ML estimates for possibly hypothetical materials.

Q: What does ML-DD-RSH-CAM with spin-orbit coupling give for SrPrInS₄ [Pnma] (remark: 4f levels left out)?
A: The predicted band gap is 3.3 eV.

Task: estimate the ML-DFT-r2SCAN result for Ta₄N₅ [I4/m].
Answer: heat of formation -1.3 eV atom⁻¹